Estimated by a model fitted to DFT

zinc-blende GaAs, interstitial tungsten diffusion, singly positive
functional: estimated DFT-r2SCAN
migration barrier: 1.11 eV